Properties predicted by machine learning for known or invented materials (not simulated directly):

compound	symmetry	functional	work function [eV]
(1 0 0) tetragonal PdTaRh₂ surface	P4/mmm, tetragonal	ML-r²SCAN	4.35